Ga2IrO6 (P321, no. 150), neutral oxygen vacancy (VO)
functional: ML-r2SCAN
total magnetic moment change ΔM upon vacancy formation: 0.08 μB

P63mc CdSe(0001)B on 4H SiC(11-20)
functional: ML-r2SCAN+rVV10
interface dipole barrier: -0.5 eV